* orthorhombic SrHfO$_{3}$(010) on a tetragonal Si$_{3}$Ge(210) [diamond structure (310)] substrate: ML-r2SCAN+rVV10 with HSE06 band edges VBM of the film relative to the substrate -3.60 eV
* cubic SiGe(110) on a tetragonal Pr$_{2}$O$_{2}$Te(101) substrate: ML-r2SCAN+rVV10 with HSE06 band edges (remark: 4f levels left out) VBM of the film relative to the substrate -0.17 eV